Estimates, from a fitted model

# ML-estimated bulk modulus [GPa]
DyYFe2O6 180
C2Cd2Ga2MgS10 30
TaInNi2 170
Cd3Sn3As8Mg3 53
W0.97Te0.03O2 250
Ti0.8Zr0.2 100
AlCO3F 65
Te7Cu3SnSi 37